{"compound": "Sb₂Se₃(101) [Pnma] on top of BaSnF₆(112̄0) [R3̄]", "method": "ML-r2SCAN+rVV10 with HSE06 band edges", "VBO (Sb₂Se₃ − BaSnF₆) [eV]": 5.21}